Estimates for ideal, clean interfaces

Task: estimate the ML-estimated r²SCAN+rVV10 result for Pm-3m YMg(100) on P-3m1 Er2O2Se(01-11) (remark: this method failed a lab check: work of separation).
Answer: work of separation 1.81 J/m²

Q: What does ML-estimated r²SCAN+rVV10 give for a B2 TiRe(110)/hexagonal ZrB₂(101̄1) junction?
A: The work of separation is 4.97 J/m².

Task: estimate the ML-estimated r²SCAN+rVV10 result for a cubic Ba₃SnO(111)/hexagonal Zr(0001) junction.
Answer: work of separation 2.23 J/m²

Q: What does ML-estimated r²SCAN+rVV10 give for a tetragonal TiH₂(112)/bcc Li(100) junction?
A: The work of separation is 1.31 J/m².

Q: What does ML-estimated r²SCAN+rVV10 give for a rhombohedral NiS(112̄0)/tetragonal MoO₂(101) junction?
A: The work of separation is 1.11 J/m².

Q: What does ML-estimated r²SCAN+rVV10 give for a TiSi₂(001) (Fddd)/rhombohedral RbHoSe₂(0001) junction (remark: this method failed a lab check: work of separation)?
A: The work of separation is 0.28 J/m².

Task: estimate the ML-estimated r²SCAN+rVV10 result for R-3m Ba2NF(10-14) on P4/nmm LaCuOS(102).
Answer: work of separation 1.05 J/m²

Q: What does ML-estimated r²SCAN+rVV10 give for PbO(001) (litharge structure) with a TiN(001) overlayer (remark: this method failed a lab check: a work of adhesion's change between two substrates)?
A: The work of separation is 0.53 J/m².